## Ca<sub>3</sub>Pd<sub>4</sub>P<sub>2</sub> (C2/m, monoclinic)
ML-r2SCAN results
predicted band gap: 0.0 eV

## LuFeAl<sub>2</sub> (Cmcm, orthorhombic), (001) surface plane
ML-r2SCAN results
surface energy: 1.7 J/m2

## Tl/ZnO(000-1) metal-semiconductor junction
ML-r2SCAN with HSE06 band edges results
remark: this method failed a lab check
electron barrier: 0.8 eV

## K<sub>6</sub>Sc<sub>4</sub>Cr<sub>2</sub>Te<sub>3</sub>Se<sub>9</sub> (C2/m, monoclinic)
ML-r2SCAN+rVV10 and HSE06 results
static dielectric constant: 14

## Pb<sub>3</sub>GeO<sub>5</sub> (Pnma, orthorhombic), temperature: 300 K
ML-r2SCAN+rVV10 results
isotopically pure lattice thermal conductivity: 1.1 W/(m K)

## K0.5Ag0.5TaO3/SrSnO3 on La0.5Y0.5ScO3(001)
an ML model of a dielectric-dependent hybrid with spin–orbit coupling results
remark: this method failed a lab check
hole barrier from the first layer into the second: 0.8 eV

## amorphous Ta0.66Zn0.19Si0.15O2.14
ML-r2SCAN+rVV10 results
remark: a learned potential made the glass
formation energy: -2.8 eV/atom

## a-Tb<sub>0.8</sub>B<sub>0.2</sub>O<sub>1.5</sub>/4H-SiC
ML-r2SCAN with hybrid band edges results
remark: a learned potential made the glass; this method failed a lab check; 4f levels left out
electron barrier: 0.4 eV

## amorphous Ge15Sb10Se75
ML-r2SCAN with HSE06's shift results
remark: a learned potential made the glass; this method failed a lab check
predicted Tauc gap: 1.6 eV

## AlGaAs (25% Al)/In<sub>0.0625</sub>Al<sub>0.9375</sub>As<sub>0.5625</sub>Sb<sub>0.4375</sub> on GaAs(110)
ML-HSE06 with spin–orbit coupling results
remark: this method failed a lab check
electron barrier from the first layer into the second: -0.3 eV

## ScAs<sub>3</sub>Se<sub>6</sub> (P2/m, monoclinic)
ML-r2SCAN results
electronic permittivity by r2SCAN: 14

## Ta<sub>2</sub>CP (P6<sub>3</sub>/mmc, hexagonal)
ML-r2SCAN results
shear modulus: 159 GPa

## a-Al<sub>2</sub>Ba<sub>2</sub>O<sub>5</sub>/single-layer WS<sub>2</sub>
ML-r2SCAN with hybrid band edges results
remark: a learned potential made the glass; this method failed a lab check
electron barrier: 3.2 eV

## Ag2 S2 Se1 Te1 (Cc, no. 9)
ML-r2SCAN+rVV10 results
remark: without LO-TO splitting
highest zone-center phonon: 343 cm-1

## In0.1875Al0.0625Ga0.75As/MgS on GaAs(001)
ML-HSE06 with spin–orbit coupling results
remark: this method failed a lab check
hole barrier from the first layer into the second: 2.5 eV

## La<sub>2</sub>ZnSb<sub>4</sub> (P-4m2, tetragonal)
ML-r2SCAN results
shear modulus: 32 GPa